Formula  Symmetry  Method  Vibrational free energy (1000 K) [meV/atom]
MnAg4Cl6F  No. 216  ML-r2SCAN+U  -493
matlockite-type strontium fluoroiodide  -  ML-r2SCAN+rVV10  -448
Sc3S2  R-3m  ML-r²SCAN  -310
Y4Na5Si4O16F  No. 82  ML-r²SCAN  -205
Au8Al  No. 139  ML-r²SCAN  -556
Ca2MnTi2O8  C2/m  ML-r2SCAN+U  -186
Sc6As2Pd6Se11  No. 1  ML-r2SCAN+rVV10  -417
SrDy2S4  Pnma  ML-r²SCAN  -390
Ni4Zn4Mg3O16  No. 2  ML-r2SCAN+U  -180
RuInSbO6  No. 102  ML-r²SCAN  -189
CaCuO2  No. 67  ML-r²SCAN  -248
Ga4Y3LaS3O9  No. 1  ML-r2SCAN+rVV10  -252
Sn2Rh  No. 225  ML-r²SCAN  -461
VBeNpPO8  No. 15  ML-r²SCAN  -151
Sr3Sb2O8  C2/c  ML-r²SCAN  -249
AgCo5Te8  R-3  ML-r²SCAN  -429